Surrogate-model predictions

Task: estimate the ML-estimated r2SCAN+rVV10 result for Pm-3m YZn(110) on P6/mmm TaB2(10-11).
Answer: work of separation (WoS) 2.9 J/m2

Q: What does ML-estimated r2SCAN+rVV10 give for P2_12_12 Pd7Se4(100) on R-3 La4Ti3O12(10-14) (remark: this method failed a lab check: work of separation)?
A: The work of separation (WoS) is 1.1 J/m2.

Q: What does ML-estimated r2SCAN+rVV10 give for P6_422 TaSi2(0001) on I4/m Ti5Se4(110)?
A: The work of separation (WoS) is 1.8 J/m2.

Q: What does ML-estimated r2SCAN+rVV10 give for C2/c BiO2(111) on P63/mmc WSe2(0001)?
A: The work of separation (WoS) is 0.4 J/m2.